Estimates, from a fitted model

In what follows, the ML-estimated v_L of YSbAu is taken as 3726 m/s.